* rhombohedral NaYS₂(101̄4)/rock-salt MgO(100): ML-r²SCAN+rVV10 with HSE06 band edges valence band offset (film relative to the substrate) 1.28 eV
* amorphous Zr71Al19Cu10: ML-r²SCAN (remark: a learned potential made the glass) mass per unit volume 6.10 g cm⁻³
* a-Ti₀.₆Si₀.₄O₂: ML-r²SCAN (remark: a learned potential made the glass) formation energy -2.93 eV/atom
* Ca3Ni3Ge (Cmcm): ML-r²SCAN, quasi-harmonic to first order mean linear thermal expansion coefficient at room temperature from r2SCAN 15.1 10⁻⁶/K
* a-In₂₅Se₆₆W₉: ML-r²SCAN+rVV10 (remark: a learned potential made the glass) modulus of elasticity 28.0 GPa
* amorphous Al59Si29B12 oxynitride with 50% N: ML-r²SCAN+rVV10 (remark: a learned potential made the glass) mass per unit volume 2.93 g cm⁻³
* Cu₃Au(111)/ZrSe₂ monolayer junction: ML-r²SCAN+rVV10 with HSE06 band edges (remark: this method failed a lab check) φBn 0.23 eV
* tetragonal Sn(101) contact to tetragonal KInTe₂(100): ML-r²SCAN+rVV10 with HSE06 band edges (remark: this method failed a lab check) φBn 0.17 eV
* TiNa₂O₃ (Pca2₁): ML-r²SCAN K0 54 GPa
* BiSr₂N₂ (I4₁/amd): ML-r²SCAN formation energy per atom -0.63 eV/atom
* crystalline NbTlC₂ on an amorphous Al₂O₃ substrate: ML-r²SCAN (remark: a learned potential made the glass; this method failed a lab check) gate electrode EWF 4.16 eV
* trigonal SrZn₂As₂(101̄1)/cubic SrTiO₃(100): ML-r²SCAN+rVV10 with HSE06 band edges valence band offset (film relative to the substrate) 3.32 eV
* Ir(111) on LaOBr(001) (matlockite structure): ML-r²SCAN+rVV10 with HSE06 band edges φBn 2.14 eV
* SnTl₃MgAs₃F₂₂ (F222): ML-PBE0 formation energy per atom -2.37 eV/atom
* PbSi₃₁ (I4̄3m), (110) facet: ML-r²SCAN E_vac − E_VBM 4.96 eV
* AlRuLu₂ (Fm3̄m), (110) facet: ML-r²SCAN E_vac − EF 3.70 eV
* Fe₃GaZrY₉Ca (R3m): ML-r²SCAN K0 45.3 GPa
* MgScSbTe (P63mc), (10-10) surface: ML-r²SCAN+rVV10 surface energy σ 0.68 J/m2
* Ga₂RuY (P2₁/m): ML-r²SCAN plasma energy 3.45 eV
* I4/mmm SrO2(001) on R3m MoS2(0001): ML-r²SCAN+rVV10 (remark: this method failed a lab check) interfacial work of separation 0.36 J/m2
* Ba₂PoBr₂ (Pnma): ML-r²SCAN electronic dielectric permittivity εel (r2SCAN meta-GGA) 4.51
* two-layer CdCl₂ slab: ML-r²SCAN+rVV10 (remark: this method failed a lab check) work of adhesion 0.181 J/m2
* CuMg₃ (Pmmn): ML-r²SCAN shear modulus G 28.3 GPa
* a-Zr₀.₇₃La₀.₁₉W₀.₀₈O₁.₉₈₅: ML-r²SCAN with HSE06's shift (remark: a learned potential made the glass; this method failed a lab check) predicted Tauc optical gap 4.55 eV
* Ir₅Co (P6̄2m): ML-r²SCAN K0 337 GPa
* LaGe3 (Cmcm): ML-r²SCAN K0 70 GPa
* PbScBiO₅ (R3m): ML-r²SCAN formation energy per atom -1.90 eV/atom
* orthorhombic SrSn(111) contact to hexagonal CrSi₂(101̄0): ML-r²SCAN+rVV10 with HSE06 band edges (remark: this method failed a lab check) φBn 1.07 eV
* SnSrBa₂N (P4/mmm): ML-GGA-PBEsol electrical resistivity at 300 K 91 μΩ cm
* Ba2SrGaN3 (P-1): ML-r²SCAN κL (avg., isotopically pure, 300 K, r2SCAN-BTE) 1.63 W/m·K
* Ga₂Cr₄CO (P3̄m1): ML-r²SCAN plasma energy 2.01 eV
* ThBaO4 (P-1), neutral O vacancy, O-rich: ML-r²SCAN energy of formation 1.01 eV